Machine-learning estimates, not calculations

## Hf2Si (211) on a TbHg (110) substrate
ML-r2SCAN+rVV10 results
W_sep: 2.62 J m⁻²